Estimates from a network trained on simulations for possibly hypothetical materials (not simulated directly)

Sr2Zn3Ga (Cm) was studied in ML-DFT (r2SCAN), where its estimated VBM–CBM gap equals 0.00 eV. LuSc2Si3 (Cmcm, No. 63) was studied in ML-DFT (r2SCAN), where its estimated VBM–CBM gap equals 0.00 eV. Within ML-DFT (r2SCAN), LaCu2Ge2 (C2/c, No. 15) is found to have an estimated VBM–CBM gap of 0.00 eV. Zr2RhGa2 (P4/mbm, No. 127) was studied in ML-DFT (r2SCAN), where its estimated VBM–CBM gap equals 0.00 eV.